1. a-Ge11Sb27Te8Se54: ML-r²SCAN+D3 (remark: a learned potential made the glass) formation energy -0.2 eV/atom
2. a-Ge28Si32Se40: ML-r²SCAN+D3 (remark: a learned potential made the glass) formation energy -0.1 eV/atom
3. amorphous Si16Sb6S78: ML-r²SCAN+D3 (remark: a learned potential made the glass) formation energy -0.3 eV/atom
4. a-As19Te10Se71: ML-r²SCAN+D3 (remark: a learned potential made the glass) formation energy 0.1 eV/atom
5. amorphous 52.6SiO2·33.1SrO·14.3Y2O3: ML-DFT (r2SCAN) (remark: a learned potential made the glass) formation energy -3.3 eV/atom
6. a-Si0.58Y0.38Al0.04O1.172N0.412: ML-DFT (r2SCAN) (remark: a learned potential made the glass) formation energy -2.7 eV/atom
7. a-Ga5Si9Te29Se57: ML-r²SCAN+D3 (remark: a learned potential made the glass) formation energy -0.1 eV/atom
8. amorphous 52.7SiO2·37.4TiO2·9.9Sc2O3: ML-DFT (r2SCAN) (remark: a learned potential made the glass) formation energy -3.1 eV/atom
9. a-Si0.84Y0.16O1.725N0.13: ML-DFT (r2SCAN) (remark: a learned potential made the glass) formation energy -2.9 eV/atom
10. amorphous Si50Mg50 oxynitride with 33% N: ML-DFT (r2SCAN) (remark: a learned potential made the glass) formation energy -2.3 eV/atom
11. a-Sr0.51Si0.37Ti0.12O1.14N0.233: ML-DFT (r2SCAN) (remark: a learned potential made the glass) formation energy -2.9 eV/atom
12. a-Ge15Si5Sb7Se73: ML-r²SCAN+D3 (remark: a learned potential made the glass) formation energy -0.2 eV/atom
13. a-As15Se36S49: ML-r²SCAN+D3 (remark: a learned potential made the glass) formation energy 0.1 eV/atom
14. a-Ge52Se26S22: ML-r²SCAN+D3 (remark: a learned potential made the glass) formation energy -0.1 eV/atom
15. amorphous 65.2SiO2·27.8MgO·7Y2O3: ML-DFT (r2SCAN) (remark: a learned potential made the glass) formation energy -3.0 eV/atom
16. amorphous As69Al19Ta12 oxide: ML-DFT (r2SCAN) (remark: a learned potential made the glass) formation energy -2.3 eV/atom
17. amorphous 75.4SiO2·9.3Ta2O5·15.3TiO2: ML-DFT (r2SCAN) (remark: a learned potential made the glass) formation energy -2.9 eV/atom
18. amorphous 39.9Al2O3·39.2MgO·11.2TiO2·9.8SiO2: ML-DFT (r2SCAN) (remark: a learned potential made the glass) formation energy -3.1 eV/atom
19. a-Ge0.48Sr0.36Sc0.16O1.135N0.284: ML-DFT (r2SCAN) (remark: a learned potential made the glass) formation energy -2.4 eV/atom
20. a-Ge21Si9Te54Se16: ML-r²SCAN+D3 (remark: a learned potential made the glass) formation energy 0.0 eV/atom
21. amorphous 46La2O3·38SiO2·16.1TiO2: ML-DFT (r2SCAN) (remark: a learned potential made the glass) formation energy -3.5 eV/atom
22. a-Si15As7Sb19Te36Se23: ML-r²SCAN+D3 (remark: a learned potential made the glass) formation energy -0.1 eV/atom
23. a-Si0.59Ta0.3La0.11O1.524N0.381: ML-DFT (r2SCAN) (remark: a learned potential made the glass) formation energy -2.6 eV/atom
24. amorphous Se58La42 oxynitride with 23% N: ML-DFT (r2SCAN) (remark: a learned potential made the glass) formation energy -2.1 eV/atom